Estimates for ideal, clean interfaces

{"formula": "wurtzite-type GaN (11−20)/Tl (0001) interface", "xc": "ML-estimated r²SCAN+rVV10", "remark": "this method failed its lab check", "work of separation [J/m²]": 0.81}
{"formula": "Ga(010) on Cu2O(111) (cuprite structure)", "xc": "ML-estimated r²SCAN+rVV10", "remark": "this method failed a lab check: a work of adhesion's change between two substrates", "work of separation [J/m²]": 1.76}
{"formula": "TlCl (110) with a LuMg (100) overlayer", "xc": "ML-estimated r²SCAN+rVV10", "remark": "this method failed a lab check: work of separation", "work of separation [J/m²]": 1.39}
{"formula": "Fd-3m LaRu2(111) on P-3m1 HfTe2(0001)", "xc": "ML-estimated r²SCAN+rVV10", "work of separation [J/m²]": 1.41}
{"formula": "Ge4As2Te7 (0001) with a K2PdCl4 (201) overlayer", "xc": "ML-estimated r²SCAN+rVV10", "work of separation [J/m²]": 0.19}
{"formula": "Cu2SnTe3 (010) with a HfMo2 (110) overlayer", "xc": "ML-estimated r²SCAN+rVV10", "work of separation [J/m²]": 2.75}
{"formula": "Fm-3m AgBr(110) on P-43m Cu3NbSe4(110)", "xc": "ML-estimated r²SCAN+rVV10", "work of separation [J/m²]": 0.83}
{"formula": "Ca2Si (001) with a K3Bi (10-11) overlayer", "xc": "ML-estimated r²SCAN+rVV10", "work of separation [J/m²]": 0.6}
{"formula": "Nb3Ge (100) with a Pd (100) overlayer", "xc": "ML-estimated r²SCAN+rVV10", "work of separation [J/m²]": 5.16}
{"formula": "PtS (110) with a Pt6Si5 (001) overlayer", "xc": "ML-estimated r²SCAN+rVV10", "remark": "this method failed a lab check: work of separation", "work of separation [J/m²]": 2.36}
{"formula": "Pm-3m PrB6(111) on P6/mmm SrAg5(0001)", "xc": "ML-estimated r²SCAN+rVV10", "work of separation [J/m²]": 1.69}
{"formula": "LaYO3 (100) with a HfTe2 (0001) overlayer", "xc": "ML-estimated r²SCAN+rVV10", "remark": "this method failed a lab check: work of separation", "work of separation [J/m²]": 0.51}
{"formula": "P-3m1 Nd2O3(0001) on Fm-3m BaS(100)", "xc": "ML-estimated r²SCAN+rVV10", "work of separation [J/m²]": 0.6}
{"formula": "hexagonal GaN (10-10) with a Sr2Ge (100) overlayer", "xc": "ML-estimated r²SCAN+rVV10", "work of separation [J/m²]": 1.58}
{"formula": "NaHF2 (11-20) with a NbGa3 (101) overlayer", "xc": "ML-estimated r²SCAN+rVV10", "remark": "this method failed a lab check: work of separation", "work of separation [J/m²]": 0.63}
{"formula": "CuAl2-type Ta2Si (112)/NiAl (110) interface", "xc": "ML-estimated r²SCAN+rVV10", "remark": "this method has passed no lab check, and failed one on pairs that react", "work of separation [J/m²]": 3.28}
{"formula": "Sr2Ru3O10 (100) with a PtSn (10-10) overlayer", "xc": "ML-estimated r²SCAN+rVV10", "work of separation [J/m²]": 1.6}
{"formula": "Ti5Te4 (110) with a PdCu3 (110) overlayer", "xc": "ML-estimated r²SCAN+rVV10", "work of separation [J/m²]": 1.84}
{"formula": "Im-3m Fe(110) on F-43m ZrCoBi(110)", "xc": "ML-estimated r²SCAN+rVV10", "remark": "this method failed a lab check: work of separation", "work of separation [J/m²]": 3.15}
{"formula": "Nb(110) on BN(0001) (layered boron nitride structure)", "xc": "ML-estimated r²SCAN+rVV10", "remark": "this method failed its lab check", "work of separation [J/m²]": 0.45}
{"formula": "RbSmSe2 (0001) with a Rb2P3 (111) overlayer", "xc": "ML-estimated r²SCAN+rVV10", "work of separation [J/m²]": 0.24}
{"formula": "MgCl2 (0001) with a ZrTe (10-11) overlayer", "xc": "ML-estimated r²SCAN+rVV10", "remark": "this method failed a lab check: work of separation", "work of separation [J/m²]": 0.37}
{"formula": "ZnSnSb2 (101) with a Na2PtO2 (001) overlayer", "xc": "ML-estimated r²SCAN+rVV10", "work of separation [J/m²]": 0.66}
{"formula": "Ta2Ni (211) with a Hf (10-10) overlayer", "xc": "ML-estimated r²SCAN+rVV10", "work of separation [J/m²]": 4.53}
{"formula": "Tc (0001) with a Pt2Si (101) overlayer", "xc": "ML-estimated r²SCAN+rVV10", "work of separation [J/m²]": 3.53}
{"formula": "CoF2 (100) with a cubic NbN (100) overlayer", "xc": "ML-estimated r²SCAN+rVV10", "remark": "this method failed a lab check: work of separation", "work of separation [J/m²]": 1.38}
{"formula": "TaRu (101) with a LaRu2 (110) overlayer", "xc": "ML-estimated r²SCAN+rVV10", "work of separation [J/m²]": 4.29}
{"formula": "BaS (100) with a Zr2Ni (110) overlayer", "xc": "ML-estimated r²SCAN+rVV10", "remark": "this method failed a lab check: work of separation", "work of separation [J/m²]": 1.41}
{"formula": "Pm-3m PrHg(100) on Cmc21 K2Se3(010)", "xc": "ML-estimated r²SCAN+rVV10", "remark": "this method failed a lab check: work of separation", "work of separation [J/m²]": 2.75}
{"formula": "Cu3Al (100) with a Cd (0001) overlayer", "xc": "ML-estimated r²SCAN+rVV10", "work of separation [J/m²]": 1.72}
{"formula": "Cs2GeF6 (110) with an AlSb (110) overlayer", "xc": "ML-estimated r²SCAN+rVV10", "work of separation [J/m²]": 0.46}
{"formula": "ZnP2 (001) with a RbI (100) overlayer", "xc": "ML-estimated r²SCAN+rVV10", "work of separation [J/m²]": 0.47}